InAs0.6875P0.3125/InP heterostructure, strained to InP (110) by ML-HSE06 + spin-orbit coupling (remark: this method failed a lab check) -> conduction band step from InAs0.6875P0.3125 to InP 0.26 eV
In0.3125Al0.6875As0.5625P0.4375/In0.5625Al0.4375As0.4375P0.5625 heterostructure, strained to AlAs (001) by ML-HSE06 + spin-orbit coupling (remark: this method failed a lab check) -> conduction band step from In0.3125Al0.6875As0.5625P0.4375 to In0.5625Al0.4375As0.4375P0.5625 0.07 eV